Properties predicted by machine learning for possibly hypothetical materials:

[ML-r2SCAN] non-crystalline La2O3-P2O5-Nb2O5 (32 mol% P2O5 and 28 mol% Nb2O5, balance La2O3) (remark: a learned potential made the glass): static dielectric constant = 15.8
[ML-r2SCAN] non-crystalline Si0.64Al0.36O0.91N0.61 (remark: a learned potential made the glass): static dielectric constant = 7.29
[ML-r2SCAN] Ge2Pd4Au (space group C2/m): bulk modulus = 147 GPa
[ML-r²SCAN with HSE06's shift] non-crystalline Sb34Ge33Se33 (remark: a learned potential made the glass; this method failed a lab check): predicted Tauc gap = 0.44 eV
[ML-r²SCAN+rVV10] TaC(100)/1L PbI2 contact: unrelaxed work of separation = 0.36 J/m²
[ML-r²SCAN+rVV10 with HSE06 band edges] TiGe2(010)/Ca2Si(011) interface, coincidence cell 2 (remark: this method failed a lab check): electron barrier = 0.40 eV
[ML-HSE06+D3] Ba2SnS4 (space group I4/mmm): predicted band gap = 1.27 eV
[ML-r²SCAN+rVV10 with HSE06 band edges] CdGeAs2(110) on top of MgH2(110): valence offset (film less substrate) = 2.79 eV
[ML-r²SCAN+rVV10] Y3Sc4Sb9Se6O18 (space group P2_1/m), neutral Sb vacancy (VSb), antimony chemical potential at its upper limit: defect formation energy = 1.82 eV
[ML-r2SCAN] Sc3U2Si4(001) slab (space group I4/mmm): surface energy = 1.31 J/m²
[ML-r2SCAN] a-Fe76B16Ni8 (remark: a learned potential made the glass): density = 7.51 g/cm³
[ML-r2SCAN] crystalline Zr3IrN4/amorphous Al2O3 interface, interfacial oxygen 2 nm⁻² (remark: a learned potential made the glass): unrelaxed work of separation = 3.46 J/m²
[ML-r²SCAN+U+rVV10] orthorhombic NdFeO3(001) slab (remark: 4f levels left out): ionization potential = 5.70 eV
[ML-r²SCAN with HSE06 band edges] Ag4CdSi2S7 (space group Cc), substitutional Li on the Cd site (LiCd), under the most favorable growth conditions for the defect (remark: further charges may be stable): formation energy with Fermi level in mid gap = -0.41 eV
[ML-r2SCAN] PtZnP2 (space group Pca21): predicted band gap = 0.05 eV
[ML-r²SCAN on a learned potential's paths] La3Rh2Sn (space group Cmmm), La vacancy hopping, path: the easiest: migration barrier = 0.63 eV
[ML-r2SCAN] Sr4NiGa3 (space group Pmm2), Sr and Ga on each other's sites, charge: 0: energy to exchange two nearby atoms = 2.03 eV
[ML-r²SCAN+U] KOH·H2O (space group P21/c), neutral H vacancy, H-rich: defect formation energy = 2.54 eV
[ML-r²SCAN and HSE06] Cu2O(MoO3) (space group P2_1/c): electronic permittivity = 5.74
[ML-r²SCAN+rVV10, from the Fermi surface] CuIn22SnO32 (space group P-42m): mean plasma frequency = 1.59 eV
[ML-r²SCAN+rVV10] amorphous Al82Ir18 oxynitride with 62% N (remark: a learned potential made the glass): Young's modulus = 193 GPa
[ML-r2SCAN] non-crystalline SiO2-B2O3-TiO2 (23.5 mol% B2O3 and 21 mol% TiO2, balance SiO2) (remark: a learned potential made the glass): static dielectric constant = 4.89
[ML-HSE06] AgHg2GaS4 (space group I-4), antisite Ga on the Ag sublattice (GaAg) (remark: further charges may be stable): transition level above valence band (+1/0) = 1.15 eV
[ML-HSE06] amorphous As64Sc36 oxide (remark: a learned potential made the glass): predicted gap with tail states = 4.78 eV
[ML-r²SCAN and HSE06] V2Cu3P2AuSe14 (space group Cm): static permittivity = 9.9
[ML-r2SCAN] Mg4Sn4Pd3Pt3 (space group P6/mmm): shear modulus = 38.3 GPa
[ML-r²SCAN+rVV10 with HSE06 band edges] Ca2N/1L BiOI contact (remark: this method failed a lab check): electron barrier = -0.73 eV
[ML-r²SCAN+rVV10 with HSE06 band edges] La(001) on LaInO3(001) (orthorhombic perovskite structure): electron barrier = 0.65 eV
[ML-r2SCAN] non-crystalline TiO2-TeO2-Al2O3 (38 mol% TeO2 and 11.7 mol% Al2O3, balance TiO2) (remark: a learned potential made the glass): static dielectric constant = 19.6
[ML-r2SCAN] Ho18Ni2Sn3Pd4 (space group Pmmm): shear modulus = 29.8 GPa
[ML-r²SCAN+rVV10] amorphous Sb18Ge25Te57 (remark: a learned potential made the glass): density = 5.69 g/cm³
[ML-HSE06 + spin-orbit coupling] AlGaN (Al fraction 0.625)/In0.125Al0.375Ga0.5N heterostructure, strained to GaN (0001) (remark: this method failed a lab check): electron barrier from the first layer into the second = -0.71 eV